Li3GeNb3 [R-3]
functional: ML-r2SCAN+rVV10
shear modulus G: 35.0 GPa